These calculated values have been blurred a little, so none is exact

Q: What does approximate HSE06 give for the In_Hf-Si_Hf complex in baddeleyite-type HfO2?
A: The binding energy with pair and constituents neutral is 1.11 eV.